Task: estimate the ML-r2SCAN+rVV10 result for fcc Cu(111) covered by trigonal MgBr2(0001), fit 3 (remark: this method failed a lab check).
Answer: work of separation 0.41 J/m²

Q: What does ML-r2SCAN+rVV10 give for rhombohedral RbLaO2(0001) covered by perovskite LaLuO3(100) (remark: this method failed a lab check)?
A: The work of separation is 0.31 J/m².

Q: What does ML-r2SCAN+rVV10 give for hexagonal WSe2(0001) covered by hexagonal CaP(10-10), fit 2 (remark: this method failed a lab check)?
A: The work of separation is 0.56 J/m².

Q: What does ML-r2SCAN+rVV10 give for tetragonal SrWO4(101) covered by monoclinic TaAs2(100) (remark: this method failed a lab check)?
A: The work of separation is 0.57 J/m².